Surrogate-model predictions

Within ML-estimated HSE06, K on Hf's site next to S on O's site in ferroelectric orthorhombic HfO2 (remark: shallow levels aren't counted) is found to have a position of the +3/+1 level above the VBM of 1.6 eV.